Estimates, from a fitted model

For each compound: ML-estimated band gap [eV]; ML-estimated melting point [K]
K₂CuWSe₄ = 1.9 1013
Mg1.33Ni0.67SiO4 = 5.1 1961
GeTeSe₄ (C2/m, monoclinic) = 1.2 739
BaPCSeCl = 3.0 866
GaSe₀.₁Te₀.₉ = 1.6 1064
P₀.₁₅As₀.₈₅ = 0.37 789
Lu₀.₃Yb₀.₇PO₄ = 4.4 1942
Tb₃In₇Te₆S₉ = 1.4 1252
Er₂CdO₄ = 4.0 2144
CaGe₂MoN₂F₈ = 3.2 921
strontium trisulfide = 2.5 1068
Tb₆WO₁₂ = 3.4 2353
TlPb₀.₉₅Cs₀.₀₅I₃ = 2.2 635
Cr₂LuRbS₆Zn = 1.6 1568
KSb₀.₈₅Fe₀.₁₅F₄ = 3.5 668
ZrBrCl3 = 4.0 588